Estimates for ideal, clean interfaces

Ti(0001) on RuB2(110) (ruthenium diboride structure) by ML-r²SCAN+rVV10 (remark: this method has passed no lab check, and failed one on pairs that react) → work of separation 5.25 J/m²